Learned estimates of DFT results (not calculations):

Within ML-DD-RSH-CAM, interstitial Te (Te<sub>i</sub>) in In<sub>2</sub>TeS<sub>2</sub> in I4<sub>1</sub>md (remark: further charges may be stable) is found to have a transition level ε(+/0) measured from the VBM of 0.83 eV. Within ML-HSE06 hybrid DFT, N on O's site in HfO(C2O4) in I-4m2 (remark: further charges may be stable) is found to have a transition level ε(+/0) measured from the VBM of 1.28 eV.